Learned estimates of DFT results for known or invented materials.

GeS2 (100) surface (Fd-3m, #227), from the bulk band edges by ML-HSE06 => ionization energy 6.73 eV
Ge2NH5 (010) surface (P21/c, #14), from the bulk band edges by ML-r2SCAN+rVV10 => ionization energy 6.03 eV
BiF3 (10-10) surface (R-3c, #167), from the bulk band edges by ML-r²SCAN => ionization energy 7.36 eV
Bi4V2O11 (111) surface (P21/c, #14), from the bulk band edges by ML-HSE06 => ionization energy 7.06 eV
LaLuO3 (10-10) surface (P63/mmc, #194), from the bulk band edges by ML-HSE06 => ionization energy 5.85 eV
Hg2SnSe4 (103) surface (I-42m, #121), from the bulk band edges by ML-r2SCAN+rVV10 => ionization energy 5.94 eV
SrSn2S5 (001) surface (Pccn, #56), from the bulk band edges by ML-HSE06 => ionization energy 6.56 eV
Zr3WN6 (Cmc21), (150) surface, from the bulk band edges by ML-r2SCAN+rVV10 => ionization energy 5.37 eV
Y3Mg2TiS8 (10-11) surface (R-3m, #166), from the bulk band edges by ML-r²SCAN => ionization energy 4.16 eV
CaSiTeO6 (11-22) surface (P312, #149), from the bulk band edges by ML-r²SCAN => ionization energy 7.87 eV
NiHfS3 (11-20) surface (R-3, #148), from the bulk band edges by ML-HSE06 => ionization energy 6.89 eV
Mg3Bi2 (0001) surface (P-3m1, #164), from the bulk band edges by ML-HSE06 => ionization energy 3.71 eV
Ag2GeS3 (10-1) surface (P21/c, #14), from the bulk band edges by ML-r²SCAN => ionization energy 5.86 eV
CsSc(SO4)2 (02-21) surface (P-3m1, #164), from the bulk band edges by ML-HSE06 => ionization energy 8.79 eV
NbVO4 (40-1) surface (C2/m, #12), from the bulk band edges by ML-HSE06 => ionization energy 6.35 eV
SbAsTe2S (0001) surface (R3m, #160), from the bulk band edges by ML-HSE06 => ionization energy 4.96 eV